Si5Ge15Bi9P3 in Pm-3m / ML-DFT (r2SCAN) / plasma frequency: 3.05 eV
NiPtRh6 in C2/m, #12 / ML-DFT (r2SCAN) / plasma frequency: 4.85 eV
Cd2InRu3 in P4/mmm, #123 / ML-DFT (r2SCAN) / plasma frequency: 4.76 eV
Cr2MnIrN in P4/mmm / ML-DFT (r2SCAN) / plasma frequency: 4.03 eV
TaFeAu in P-6m2 / ML-DFT (r2SCAN) / plasma frequency: 3.34 eV
HfMnRuTa in P4mm, #99 / ML-DFT (r2SCAN) / plasma frequency: 3.35 eV
MgZr8 in I4/mmm, #139 / ML-DFT (r2SCAN) / plasma frequency: 2.96 eV
InPd2Tb2 in C2, #5 / ML-DFT (r2SCAN) / plasma frequency: 3.02 eV
Ag5Al2Zn in Pbam, #55 / ML-DFT (r2SCAN) / plasma frequency: 7.56 eV
Ga2Ge2Sc5 in Cmce, #64 / ML-DFT (r2SCAN) / plasma frequency: 2.08 eV
SmAl3Au2 in I4/mmm / ML-DFT (r2SCAN) / plasma frequency: 4.90 eV
Cr3Ga in Pm-3n / ML-DFT (r2SCAN) / plasma frequency: 2.07 eV